Values estimated by a neural network for real and hypothetical materials (not simulated directly):

Crystal  Symmetry  Theory  Estimated energy gap [eV]
orthorhombic ordered CaY₂Si₁.₂Sn₀.₈  Imma, no. 74  ML-r²SCAN  0.00
hexagonal C1 Cr6 Ga3 N2  P6₃/mcm, no. 193  ML-PBEsol  0.00
In25S35(AsS4)  P1  ML-r²SCAN  1.39
rhombohedral Co8 Hf3 Mg1  R3m, no. 160  ML-r²SCAN  0.00